Estimates, from a fitted model

# ML-estimated melting point [K]; ML-estimated volume per atom [Å³]; ML-estimated highest zone-centre phonon frequency [meV]; ML-estimated enthalpy of formation [eV/at.]
LaCl2: 1200 28.2 30.0 -2.46
KRb6Ce2Pb2Cl17: 880 33.7 32.4 -2.18
Mo3Yb intermetallic: 1900 17.62 35.0 0.03
Lu26Fe8Pb9 intermetallic: 1400 24.0 25.5 -0.45
potassium europium bromide KEuBr3: 930 36.0 20.2 -2.25
dysprosium yttrium bromide DyY3Br12: 1000 34.5 28.4 -2.18
AlH9C3: 300 10.14 410 -0.14
AgTl5 intermetallic: 510 26.4 12.4 0.01
barium scandium rhodium oxide Ba3ScRhO6: 1900 15.38 74.1 -2.84
cesium potassium chloride Cs0.89K0.11Cl: 880 36.4 16.5 -2.29
rubidium palladium chloride RbPd2Cl5: 650 25.8 45.7 -1.09
YbMg0.1Zn0.9 intermetallic: 900 24.6 21.5 -0.35
neodymium indium sulfide NdInS3: 1400 22.2 41.7 -1.55
lanthanum europium indium bromide LaEuIn4Br11: 700 32.6 24.1 -1.46
rubidium lanthanum sulfide Rb6La4S9: 1500 32.1 31.2 -1.99
KGe2 (P4132): 880 27.0 33.0 -0.20
potassium lithium iron fluoride KLi2FeF6 (Fm-3m): 990 12.59 76.3 -2.95
ordered Cs2Te0.5S0.5: 900 46.4 18.5 -1.26
GaClF2: 800 15.66 74.8 -2.43
Ca3Yb4In2Si6Ge4: 1400 21.7 44.6 -0.59
CeMg2 intermetallic: 1000 28.0 30.2 -0.12
cesium mercury chloride Cs10Hg3Cl16: 720 35.8 31.5 -1.84
lithium zirconium chloride LiZrCl5: 690 24.5 47.9 -2.08
palladium telluride Pd3Te2 (R32): 1200 20.1 23.5 -0.40
Pb3F2Se2: 980 23.4 30.7 -1.31
ZnICl: 630 31.8 36.4 -1.07
LuBr3 (R-3): 1200 33.0 25.9 -2.12
LaPd13 intermetallic: 1800 15.99 27.2 -0.21
I0.01Br0.99F5: 240 15.43 86.6 -0.92
potassium antimonide K3Sb2: 900 39.7 22.4 -0.53
strontium tungsten nitride Sr3WN4: 1800 18.46 114 -1.09
thallium cadmium chloride Tl10Cd3Cl16: 630 28.7 23.4 -1.15